Y4CaPt [Cmcm] | ML-DFT-r2SCAN | resistivity times mean free path: 30.6 ×10⁻¹⁶ Ω m²